orthorhombic Al2Ca2FeGe2 (Pmma, no. 51) was studied in ML-r2SCAN, where its ρ0λ product equals 63.5 ×10⁻¹⁶ Ω m². monoclinic BaO5Y2Zn (C2, no. 5) was studied in ML-r2SCAN, where its density of states effective mass of holes equals 2.22 m₀. triclinic CaGe2SiSr4 (P1, no. 1) was studied in ML-r2SCAN, where its elastic constant C66 equals 23.1 GPa. Within ML-r²SCAN+rVV10, the zirconium digermanide (010)/aluminum phosphide (110) interface is found to have a potential step due to the interface dipole of -1.13 eV. Within ML-r²SCAN+rVV10 shifted to the HSE06 gap, BaPbZnTe3 (P21/m) is found to have a zero-frequency electronic birefringence Δn(0) of 0.138. Be7ZnSi8As16 (P-1) was studied in ML-r2SCAN, where its hole polaron binding energy equals 5.4 meV. amorphous Nb73B23N4 was studied in ML-r2SCAN (remark: a learned potential made the glass), where its mean coordination number equals 11.8. Within ML-r²SCAN+rVV10, orthorhombic HfIrRuS3 (Pccn, no. 56) is found to have a cohesive energy Ec of 5.94 eV/atom. Within ML-r²SCAN+rVV10, orthorhombic Mn5P9 (Fdd2, no. 43) is found to have an elastic constant C12 of 42 GPa. Within ML-r²SCAN+rVV10, orthorhombic BaNiTe (Cmmm, no. 65) is found to have a phonon contribution to the Helmholtz free energy (T = 600 K) of -228 meV per atom. tetragonal Al3Au5Li2PtScSr2 (P4mm, no. 99) was studied in ML-r2SCAN, where its elastic constant C13 equals 62 GPa. Within ML-r2SCAN, rhombohedral Ir7La3Ru2 (R-3m, no. 166) is found to have an elastic constant C33 of 331 GPa.